Output of a DFT surrogate for real and hypothetical materials (not calculations):

1. (110) MgB₄O₇ surface (space group No. 63): ML-r2SCAN+U ionization potential 7.13 eV
2. (110) GeHfN₂ surface (space group No. 33): ML-r2SCAN+rVV10 ionization potential 4.75 eV
3. Na3Cd2Cl7 (space group Cmc21), (010) surface: ML-r²SCAN ionization potential 7.37 eV
4. Mg12Al14O33 (space group I-4), (100) surface: ML-r²SCAN ionization potential 5.45 eV